Machine-learning estimates, not calculations

With estimated r2SCAN+rVV10, we obtain for rhombohedral CuGaO₂ (011̄2)/orthorhombic GeSe (100) an ideal work of separation (W_sep) of 0.53 J/m^2.
With estimated r2SCAN+rVV10, we obtain for hexagonal Pt₂Si₃ (101̄0)/orthorhombic Cu₂CdGeS₄ (010) (remark: this method failed a lab check: work of separation) an ideal work of separation (W_sep) of 0.81 J/m^2.
Calculations on orthorhombic CoGe₂ (111)/Cu3Au-type VIr₃ (100) with estimated r2SCAN+rVV10 yield an ideal work of separation (W_sep) of 4.82 J/m^2.
Calculations on P6/mmm TaB2(0001) on Im-3m Li(100) with estimated r2SCAN+rVV10 yield an ideal work of separation (W_sep) of 3.43 J/m^2.
With estimated r2SCAN+rVV10, we obtain for a Ni (111)/orthorhombic perovskite-type CaTiO₃ (100) stack (remark: this method failed a lab check: a work of adhesion's change between two substrates) a separation work of 1.25 J/m^2.
With estimated r2SCAN+rVV10, we obtain for orthorhombic AlO₂H (100)/cubic InP (100) an ideal work of separation (W_sep) of 0.53 J/m^2.
Calculations on a Ta (110)/antifluorite-type Na₂O (110) stack with estimated r2SCAN+rVV10 (remark: this method failed a lab check: a work of adhesion's change between two substrates) yield a separation work of 1.91 J/m^2.
Calculations on MgCu2-type HfMo₂ (111)/hexagonal Ho (101̄0) with estimated r2SCAN+rVV10 yield an ideal work of separation (W_sep) of 3.75 J/m^2.